Estimates, from a fitted model

# ML-estimated thermal conductivity λ [W/mK]; ML-estimated bulk modulus K [gigapascals]; ML-estimated Young's modulus [GPa]; ML-estimated indentation hardness [GPa]
Ni3NbS3.6Se0.4 is 2.9 74 99 5.1
TmNiP is 14 130 168 6.6
Cd0.28Zn0.72Te is 3.1 47 54 1.07
Ce3NbS7 is 0.9 65 84 3.42
CaCd3Co2P4 is 4.9 80 107 4.95
Ba2YbTl2 is 7.3 23 30.9 0.96
LiGa2CuSe4 is 3.0 56 64 3.04
Ba2Ge0.79Si0.21 is 0.50 25 29.7 1.32